Approximate values from a learned model for real and hypothetical materials (not first-principles results)

formula; functional; remark; result
PbS (110) grown on Sr3Sn2O7 (100); ML-r²SCAN+rVV10 with HSE06 band edges; -; VBM of PbS relative to Sr3Sn2O7 2.56 eV
MoO3 (100) grown on hexagonal CdSe (10-10); ML-r²SCAN+rVV10 with HSE06 band edges; -; VBM of MoO3 relative to CdSe -2.59 eV
ZnGa2O4 (110) grown on ZnF2 (110); ML-r²SCAN+rVV10 with HSE06 band edges; -; VBM of ZnGa2O4 relative to ZnF2 1.42 eV
cubic ZnS (100) grown on PtP2 (110); ML-r²SCAN+rVV10 with HSE06 band edges; -; VBM of ZnS relative to PtP2 -0.83 eV
ZrS3 (001) grown on PbSe (111); ML-r²SCAN+rVV10 with HSE06 band edges; -; VBM of ZrS3 relative to PbSe -1.87 eV
P-4m2 InGaSb2(100) [zincblende (110)] on R-3m RbErO2(10-11); ML-r²SCAN+rVV10 with HSE06 band edges; 4f levels left out; VBM of InGaSb2 relative to RbErO2 2.60 eV
Cu2CdSiTe4 (001) grown on hexagonal CdS (10-10); ML-r²SCAN+rVV10 with HSE06 band edges; -; VBM of Cu2CdSiTe4 relative to CdS 1.34 eV
Fm-3m KCl(100) on F-43m SiGe(110); ML-r²SCAN+rVV10 with HSE06 band edges; -; VBM of KCl relative to SiGe -3.13 eV